formula & symmetry & case & functional & remark & result \\
\hline
tetragonal BiInPd$_{2}$Ti$_{2}$ & I-42d & Zn$_{\mathrm{Ti}}$ defect, in the growth environment that most promotes this defect & ML-r2SCAN with HSE06 band edges & further charges may be stable & formation energy ΔE$_{f}$ with the Fermi level at the center of the bandgap 1.16 eV \\
wurtz-stannite Ag$_{2}$CdS$_{4}$Si & - & P$_{\mathrm{S}}$ defect, in the growth environment that most promotes this defect & ML-r2SCAN with HSE06 band edges & further charges may be stable & formation energy ΔE$_{f}$ with the Fermi level at the center of the bandgap 1.06 eV \\
Er$_{3}$Ga$_{5}$O$_{12}$ garnet & - & O$_{\mathrm{i}}$ defect, in the growth environment that most promotes this defect & ML-r2SCAN with HSE06 band edges & further charges may be stable & formation energy ΔE$_{f}$ with the Fermi level at the center of the bandgap 3.23 eV \\
hexagonal Cr$_{3}$CsSe$_{3}$ & P6$_{3}$/m & Cr$_{\mathrm{Se}}$ defect, in the growth environment that most promotes this defect & ML-r2SCAN with HSE06 band edges & further charges may be stable & formation energy ΔE$_{f}$ with the Fermi level at the center of the bandgap 2.44 eV \\
tetragonal Lu$_{2}$O$_{7}$Si$_{2}$ & P4$_{1}$2$_{1}$2 & K$_{\mathrm{i}}$ defect & an ML model of the study of a defect (r2SCAN, against HSE06's band edges) & further charges may be stable & E$_{form}$ (mid-gap Fermi level, growth conditions favoring the defect) 4.04 eV \\
orthorhombic Al$_{4}$O$_{7}$Sn & Pmn2$_{1}$ & F$_{\mathrm{O}}$ defect, in the growth environment that most promotes this defect & ML-r2SCAN with HSE06 band edges & further charges may be stable & formation energy ΔE$_{f}$ with the Fermi level at the center of the bandgap 0.60 eV \\
tetragonal GeHf$_{3}$O$_{8}$ & I-42m & La$_{\mathrm{Hf}}$ defect, in the growth environment that most promotes this defect & ML-r2SCAN with HSE06 band edges & further charges may be stable & formation energy ΔE$_{f}$ with the Fermi level at the center of the bandgap 0.42 eV \\
low-temperature Ge$_{3}$Ru$_{2}$ & - & Sb$_{\mathrm{Ge}}$ defect, in the growth environment that most promotes this defect & ML-r2SCAN with HSE06 band edges & further charges may be stable & formation energy ΔE$_{f}$ with the Fermi level at the center of the bandgap 0.71 eV \\
tetragonal AgAlS$_{2}$ & I-42d & S$_{\mathrm{Al}}$ defect, in the growth environment that most promotes this defect & ML-r2SCAN with HSE06 band edges & further charges may be stable & formation energy ΔE$_{f}$ with the Fermi level at the center of the bandgap 2.34 eV \\
orthorhombic inverse perovskite Ca$_{3}$GeO & Pnma & C$_{\mathrm{O}}$ defect, in the growth environment that most promotes this defect & ML-r2SCAN+rVV10 with HSE06 band edges & further charges may be stable & formation energy ΔE$_{f}$ with the Fermi level at the center of the bandgap 1.79 eV \\
PdTi3Sn12O32 & Fmmm & interstitial O, in the growth that favours it most & ML-r2SCAN with HSE06 band edges & further charges may be stable & formation energy ΔE$_{f}$ with the Fermi level at the center of the bandgap 3.43 eV \\
Ag2CdSiSe2S2 & C2 & interstitial Ni, in the growth that favours it most & ML-r2SCAN with HSE06 band edges & further charges may be stable & formation energy ΔE$_{f}$ with the Fermi level at the center of the bandgap 1.52 eV \\
hexagonal CSi & P6$_{3}$mc & Pt$_{\mathrm{Si}}$ defect & an ML model of the study of a defect (r2SCAN, against HSE06's band edges) & further charges may be stable & E$_{form}$ (mid-gap Fermi level, growth conditions favoring the defect) 5.99 eV \\
rhombohedral O$_{24}$P$_{6}$SrZr$_{4}$ & R-3 & C$_{\mathrm{P}}$ defect, in the growth environment that most promotes this defect & ML-r2SCAN with HSE06 band edges & further charges may be stable & formation energy ΔE$_{f}$ with the Fermi level at the center of the bandgap 1.62 eV \\
Cs2CaGeS4 & I-4 & Ca vacancy, in the growth that favours it most & ML-r2SCAN with HSE06 band edges & further charges may be stable & formation energy ΔE$_{f}$ with the Fermi level at the center of the bandgap 0.84 eV \\
CaCuAs & P63/mmc & Al on Ca's site, in the growth that favours it most & ML-r2SCAN with HSE06 band edges & further charges may be stable & formation energy ΔE$_{f}$ with the Fermi level at the center of the bandgap 1.77 eV \\
tetragonal AcInSe$_{2}$ & I4$_{1}$/amd & As$_{\mathrm{Se}}$ defect, in the growth environment that most promotes this defect & ML-r2SCAN with HSE06 band edges & further charges may be stable & formation energy ΔE$_{f}$ with the Fermi level at the center of the bandgap 0.49 eV \\
monoclinic Ge$_{3}$Mg$_{2}$O$_{8}$ & C2/m & Ga$_{\mathrm{Ge}}$ defect, in the growth environment that most promotes this defect & ML-r2SCAN with HSE06 band edges & further charges may be stable & formation energy ΔE$_{f}$ with the Fermi level at the center of the bandgap 0.71 eV \\
Ag2CdP2S6 & C2/c & Cd vacancy, in the growth that favours it most & ML-r2SCAN with HSE06 band edges & further charges may be stable & formation energy ΔE$_{f}$ with the Fermi level at the center of the bandgap 0.03 eV \\
Cu2Al2Te3S & C2 & Te vacancy, in the growth that favours it most & ML-r2SCAN with HSE06 band edges & further charges may be stable & formation energy ΔE$_{f}$ with the Fermi level at the center of the bandgap 2.74 eV \\
Mg3ZnO4 & P-43m & Pd on Zn's site, in the growth that favours it most & ML-r2SCAN with HSE06 band edges & further charges may be stable & formation energy ΔE$_{f}$ with the Fermi level at the center of the bandgap 2.37 eV \\
Cu2BeSiS4 & I-42m & Mg on Cu's site, in the growth that favours it most & ML-r2SCAN with HSE06 band edges & further charges may be stable & formation energy ΔE$_{f}$ with the Fermi level at the center of the bandgap 1.42 eV \\
monoclinic As$_{3}$Ge$_{2}$PZn$_{2}$ & C2 & Tb$_{\mathrm{Zn}}$ defect, in the growth environment that most promotes this defect & ML-r2SCAN with HSE06 band edges & further charges may be stable & formation energy ΔE$_{f}$ with the Fermi level at the center of the bandgap 2.62 eV \\
orthorhombic BeCu$_{2}$O$_{4}$ & Pnma & V$_{\mathrm{O}}$ defect, in the growth environment that most promotes this defect & ML-r2SCAN with HSE06 band edges & further charges may be stable & formation energy ΔE$_{f}$ with the Fermi level at the center of the bandgap 1.02 eV \\